Estimates from a network trained on simulations for real and hypothetical materials.

We ran ML-r²SCAN+rVV10 with HSE06 band edges on Sb(0001) on ScPO4(100) (zircon structure) and found that its electron barrier is 2.07 eV.
When lanthanum scandate (010) covered by cobalt(0001) is calculated with ML-r²SCAN+rVV10 with HSE06 band edges, the electron barrier is 3.00 eV.
We ran ML-r²SCAN+rVV10 with HSE06 band edges on zinc gallate (001) covered by rhenium(0001) and found that its electron barrier is 0.96 eV.
We ran ML-r²SCAN+rVV10 with HSE06 band edges on barium sulfate (001) covered by Cu3Au(111) and found that its electron barrier is 4.31 eV.
When Rh(111) on MgO(001) (rock salt structure) is calculated with ML-r²SCAN+rVV10 with HSE06 band edges, the electron barrier is 3.89 eV.
We ran ML-r²SCAN+rVV10 with HSE06 band edges on Li-terminated lithium aluminate (101) covered by tungsten(110) and found that its electron barrier is 2.01 eV.
When V(110) on BN(110) (zinc blende structure) is calculated with ML-r²SCAN+rVV10 with HSE06 band edges, the electron barrier is 3.21 eV.
We ran ML-r²SCAN+rVV10 with HSE06 band edges on TiN(001) on B2O3(01−11) (trigonal boria structure) and found that its electron barrier is 1.88 eV.
When scandium nitride (001) covered by aluminum(001) is calculated with ML-r²SCAN+rVV10 with HSE06 band edges, the electron barrier is -0.41 eV.
When Os(0001) on GaN(10−10) (wurtzite structure) is calculated with ML-r²SCAN+rVV10 with HSE06 band edges, the electron barrier is 1.50 eV.
We ran ML-r²SCAN+rVV10 with HSE06 band edges on disilicon dinitride oxide (010) covered by Cu3Au(111) and found that its electron barrier is 4.37 eV.
We ran ML-r²SCAN+rVV10 with HSE06 band edges on Sn-terminated strontium stannate (010) covered by palladium(001) and found that its electron barrier is 1.50 eV.
When Cu3Au(111) on C(111) (diamond structure) is calculated with ML-r²SCAN+rVV10 with HSE06 band edges, the electron barrier is 3.82 eV.
We ran ML-r²SCAN+rVV10 with HSE06 band edges on rutile-type titanium dioxide (101) covered by platinum(111) and found that its electron barrier is 0.93 eV.
We ran ML-r²SCAN+rVV10 with HSE06 band edges on Sr(001) on ScPO4(100) (zircon structure) and found that its electron barrier is 1.08 eV.
When Sb(0001) on ZnAl2O4(001) (spinel structure) is calculated with ML-r²SCAN+rVV10 with HSE06 band edges, the electron barrier is 2.97 eV.